ML estimates for possibly hypothetical materials.

Compound & Symmetry & Method & Result \\
\hline
La4Ir & I4_1/amd & ML-r²SCAN & average sound velocity 1.7 km/s \\
GaVO4 & Pnc2 & ML-HSE & n 2.3 \\